Formula	Symmetry	System	Functional	Remark	Result
orthorhombic La₃MgIr₂	Ibam, no. 72	-	ML-r2SCAN meta-GGA	-	formation energy from the elements -0.61 eV atom⁻¹
In0.8125Ga0.1875As/AlP on Hg0.0625Cd0.9375S(001)	-	-	ML-HSE06 + SOC	this method failed a lab check	electron barrier from In₀.₈₁₂₅Ga₀.₁₈₇₅As into AlP 0.37 eV
BaPb3Se4	R-3m	-	ML-r2SCAN meta-GGA	-	electronic part of the relative permittivity at the r²SCAN level 11.2
aluminum(111) (Fm3̄m) with an iron(110) (Im3̄m) overlayer	-	-	ML-r²SCAN+rVV10	this method failed a lab check	work of separation per unit area 3.87 J/m2
orthorhombic Zn₃CrN₄	Pmn2₁, no. 31	at 300 K	ML-r2SCAN meta-GGA	-	lattice thermal conductivity κ_l in the absence of isotopic disorder 28.8 W m-1 K-1
Zr2Ag on AlGaN2(10-10)	-	-	ML-r²SCAN with HSE06 band edges	this method failed a lab check	electron Schottky barrier 1.42 eV
C4H16CaBr2Li8O4	P21/c	-	ML-r²SCAN+rVV10	-	conduction-band effective mass 0.71 m_0
K9BeInH6Cl6	P21/c	-	ML-r²SCAN+rVV10	-	conduction-band effective mass 1.76 m_0
tetragonal MgGa₃	I4/mmm, no. 139	(103) surface plane	ML-r2SCAN meta-GGA	-	specific surface energy 0.55 J/m2
tetragonal Al₇Nb	I4/mmm, no. 139	(112) surface plane	ML-r2SCAN meta-GGA	-	workfunction 4.17 eV
gallium phosphate (101̄0) (P3₁21) with a CoGa(110) (Pm3̄m) overlayer	-	-	ML-r²SCAN+rVV10	this method failed a lab check	work of separation per unit area 0.60 J/m2
niobium nitride (100) (Fm3̄m)/potassium zinc fluoride (110) (Pm3̄m) interface, fit 2	-	-	ML-r²SCAN+rVV10 with HSE06 band edges	this method failed a lab check	electron Schottky barrier 1.15 eV